Surrogate-model predictions

wurtzite BeO (P63mc), complex of the Zr_Be substitutional defect and substitutional Sr on the Be site at nearest-neighbour separation by ML-predicted HSE06 -> complex binding energy for total charge -4 0.72 eV
4H-SiC (P63mc), one Cr atom in an interstitial position adjacent to the Mg_Si substitutional defect by ML-estimated HSE06 -> defect-pair binding energy for Mg_Si(-1) + Cr_i(+2) → Mg_Si–Cr_i(+1) 2.24 eV
C (Fd-3m), vacancy of C next to interstitial Co by ML-predicted HSE06 -> defect-pair binding energy for v_C(-2) + Co_i(0) → v_C–Co_i(-2) 6.84 eV
ferroelectric orthorhombic HfO2, S-on-O substitution as a nearest neighbour of B on the Hf sublattice by ML-estimated HSE06 -> binding energy with pair and constituents neutral 2.79 eV
bulk hexagonal BN, complex of a Ta_B substitution and a Be atom at an interstitial site by estimated HSE06 -> binding energy (positive if they attract) (Ta_B(+1) + Be_i(+2) → Ta_B–Be_i(+3)) -0.58 eV
HfZrO4 (Pc), extra Cu atom between lattice sites adjacent to the Ge_Zr substitutional defect, an ordered alloy by surrogate HSE06 -> binding energy of the +2 complex 0.6 eV
monoclinic ZrO2, In on Zr's site next to Ti on Zr's site by estimated HSE06 -> neutral complex dissociation energy 0.22 eV
litharge-type SnO, Mn on the Sn sublattice adjacent to N on the O sublattice by estimated HSE06 -> binding energy (attraction positive) for Mn_Sn(+1) + N_O(-1) → Mn_Sn–N_O(0) 0.56 eV